La$_3$GaSn$_2$GeO$_{12}$ (P422) | ML-r2SCAN | formation energy per atom -2.68 eV per atom